Surrogate-model predictions

## hexagonal GaN, Co_i-F_N associate
ML-estimated HSE results
binding energy (F_N^{2+} + Co_i^{2+} ⇌ (F_N–Co_i)^{4+}, positive if bound): -1.82 eV

## monoclinic HfO2 (P21/c), Ta on Hf's site next to interstitial vanadium (V, which isn't a vacancy)
ML-predicted HSE results
binding energy (neutral defects, positive if bound): 0.65 eV

## baddeleyite (ZrO2), Ga_Zr-As_O associate
estimated HSE results
binding energy (neutral defects, positive if bound): 3.3 eV

## 4H-SiC (P63mc), Al on Si's site next to F on C's site
ML-predicted HSE results
binding energy (neutral defects, positive if bound): 4.09 eV

## c-In2O3, Ni_i-Be_i associate
ML-HSE results
binding energy (Be_i^{2+} + Ni_i^{2+} ⇌ (Be_i–Ni_i)^{4+}, positive if bound): -1.32 eV

## cubic diamond (C), Cr_i-Ca_C associate
ML-estimated HSE results
binding energy (neutral defects, positive if bound): 6.71 eV

## theta-Al2O3, Sr_Al-Mg_Al associate
ML-HSE results
binding energy (Mg_Al^{1-} + Sr_Al^{1+} ⇌ (Mg_Al–Sr_Al)^{0}, positive if bound): 0.84 eV